Formula	Space group	Method	Distance to the next conduction band [eV]
NaLiHfTeO₆	P1̄	ML-r2SCAN meta-GGA	0.99
Tl₂ZrTe₃O₁₂	R3̄m	ML-r2SCAN meta-GGA	2.06
NaCa₂SnPC₃O₁₃	C2/c	ML-r2SCAN meta-GGA	0.05
CsSmHgTe₃	Cmcm	ML-r2SCAN+rVV10	0.33
LiTlSnSe₂	C2/m	ML-r2SCAN+rVV10	0.74
Na₂NdSmU₂O₁₀	P2₁/c	ML-r2SCAN meta-GGA	0.00
Ca3In2P4	Pnnm	ML-r2SCAN meta-GGA	0.05
K2TaAsN4	I-4	ML-r2SCAN meta-GGA	0.52